# Values estimated by a neural network

We ran ML-r2SCAN meta-GGA on AuCaOPd (space group Amm2) and found that its intraband plasma frequency is 3.8 eV.
We ran an ML model of a learned potential on amorphous Si73Sr17Sc10 oxynitride with 33% N and found that its specific mass is 3.1 g/cm3.
We ran ML-r2SCAN meta-GGA on Hf3Zn3N (space group Fd-3m) (remark: without LO-TO splitting) and found that its highest Γ-point phonon frequency is 544 cm^-1.
When ZrNi3 deposited on Cd2SeTe (110) is calculated with ML-r2SCAN meta-GGA, the γ_int is 0.8 J/m2.
We ran ML-r2SCAN meta-GGA on IrO6SeSr (space group P312) and found that its effective mass of electrons is 8 m_e.
When a Te antisite on the S site (Te_S) in Ag2Ga2S3Te (space group C2) (under the most favorable growth conditions for the defect) is calculated with ML-r²SCAN with HSE06 band edges (remark: further charges may be stable), the midgap formation energy is 0.1 eV.
We ran ML-r²SCAN+rVV10 on monolayer Sb2Te3 on Ti(0001) and found that its unrelaxed separation energy per unit area is 4.0 J/m2.
When EuPb2Pt (space group Cmcm) is calculated with ML-DFT (PBEsol), the resistivity ρ at 300 K is 38 micro-ohm cm.
When TaB2 on InGaP2(001) is calculated with ML-r2SCAN meta-GGA, the γ_int is 1.0 J/m2.
We ran ML-r2SCAN meta-GGA on the (100) surface of Y2ScAl3 (space group P4/mmm) and found that its γ_surf is 1.5 J/m2.
When Ag3PSn3 (space group P63/m) is calculated with ML-r2SCAN meta-GGA, the predicted electronic band gap is 0.0 eV.
When a (211)-oriented Ge2Pd4Y surface (space group P42/mnm) is calculated with an ML model of the study of adsorption in HSE06 (starting from r²SCAN's structures), the H2O adsorption energy (HSE06) is -0.8 eV.